Formula & Theory & Result \\
\hline
Fm-3m Rb2Te(111) on Pm-3m ScF3(100) & ML-r2SCAN+rVV10 with HSE06 band edges & valence band step from ScF$_3$ to Rb$_2$Te 6.8 eV \\
cubic SrCl$_2$(111)/B3 BeTe(110) stack & ML-r2SCAN+rVV10 with HSE06 band edges & valence band step from BeTe to SrCl$_2$ -3.5 eV \\
Fm-3m KH(110) on F-43m InP(110) & ML-r2SCAN+rVV10 with HSE06 band edges & valence band step from InP to KH -2.2 eV \\
zinc-blende BN(110)/orthorhombic LiC(011) stack & ML-r2SCAN+rVV10 with HSE06 band edges & valence band step from LiC to BN -0.3 eV \\
α-GaF$_3$(10$\bar{1}$4)/trigonal SiO$_2$(01$\bar{1}$1) stack & ML-r2SCAN+rVV10 with HSE06 band edges & valence band step from SiO$_2$ to GaF$_3$ -2.8 eV \\
Fd-3m La2Hf2O7(110) on P3121 BaZnO2(01-12) & ML-r2SCAN+rVV10 with HSE06 band edges & valence band step from BaZnO$_2$ to La$_2$Hf$_2$O$_7$ -0.5 eV \\
P21/c As2Se3(010) on P4/mbm RbAlF4(001) & ML-r2SCAN+rVV10 with HSE06 band edges & valence band step from RbAlF$_4$ to As$_2$Se$_3$ 2.3 eV \\
tetragonal WO$_3$(001)/hexagonal ZnO(10$\bar{1}$0) stack & ML-r2SCAN+rVV10 with HSE06 band edges & valence band step from ZnO to WO$_3$ -1.4 eV \\
SiO$_2$(100) [I$\bar{4}$2d]/hexagonal CuAlO$_2$(11$\bar{2}$0) stack & ML-r2SCAN+rVV10 with HSE06 band edges & valence band step from CuAlO$_2$ to SiO$_2$ -3.2 eV \\
trigonal CaMg$_2$Sb$_2$(0001)/cubic CrN(100) stack & ML-r2SCAN+rVV10 with HSE06 band edges & valence band step from CrN to CaMg$_2$Sb$_2$ 0.8 eV \\
trigonal SiO$_2$(10$\bar{1}$0)/tetragonal AgAlS$_2$(101) stack & ML-r2SCAN+rVV10 with HSE06 band edges & valence band step from AgAlS$_2$ to SiO$_2$ -3.2 eV \\
cubic Lu$_2$Ti$_2$O$_7$(110)/rhombohedral AlF$_3$(10$\bar{1}$4) stack & ML-r2SCAN+rVV10 with HSE06 band edges & valence band step from AlF$_3$ to Lu$_2$Ti$_2$O$_7$ 3.3 eV \\
cubic BaF$_2$(110)/hexagonal BeO(10$\bar{1}$0) stack & ML-r2SCAN+rVV10 with HSE06 band edges & valence band step from BeO to BaF$_2$ -1.8 eV \\
orthorhombic Bi$_2$TeO$_6$(010)/cubic ZrO$_2$(110) stack & ML-r2SCAN+rVV10 with HSE06 band edges & valence band step from ZrO$_2$ to Bi$_2$TeO$_6$ 0.3 eV \\
F-43m ZnS (100)/R-3 BaSnF6 (10-10) stack & ML-r2SCAN+rVV10 with HSE06 band edges & valence band step from BaSnF$_6$ to ZnS 5.4 eV \\
Fd-3m MgAl2O4(100) on F-43m K2AgSb(110) & ML-r2SCAN+rVV10 with HSE06 band edges & valence band step from K$_2$AgSb to MgAl$_2$O$_4$ -4.4 eV \\
orthorhombic Ca$_2$Ge(011)/tetragonal BaMoO$_4$(112) stack & ML-r2SCAN+rVV10 with HSE06 band edges & valence band step from BaMoO$_4$ to Ca$_2$Ge 5.1 eV \\
cubic KCl(110)/hexagonal CaIn$_2$P$_2$(0001) stack & ML-r2SCAN+rVV10 with HSE06 band edges & valence band step from CaIn$_2$P$_2$ to KCl -4.6 eV \\
orthorhombic Sr$_2$Ge(100)/cubic ZnSe(110) stack & ML-r2SCAN+rVV10 with HSE06 band edges & valence band step from ZnSe to Sr$_2$Ge 1.5 eV \\
cubic CaO(100)/cubic SnTe(100) stack, fit 3 & ML-r2SCAN+rVV10 with HSE06 band edges & valence band step from SnTe to CaO -2.4 eV \\
hexagonal MoSe$_2$(0001)/α-GaGeTe(0001) stack & ML-r2SCAN+rVV10 with HSE06 band edges & valence band step from GaGeTe to MoSe$_2$ -0.6 eV \\
monoclinic Ga$_2$Se$_3$(010)/orthorhombic CsO(010) stack & ML-r2SCAN+rVV10 with HSE06 band edges & valence band step from CsO to Ga$_2$Se$_3$ -0.8 eV \\
cubic GeTe(100)/matlockite-type PbBrF(001) stack, fit 2 & ML-r2SCAN+rVV10 with HSE06 band edges & valence band step from PbBrF to GeTe 3.4 eV \\
monoclinic La$_2$Si$_2$O$_7$(001)/orthorhombic BaAu$_2$P$_4$(001) stack & ML-r2SCAN+rVV10 with HSE06 band edges & valence band step from BaAu$_2$P$_4$ to La$_2$Si$_2$O$_7$ -3.3 eV \\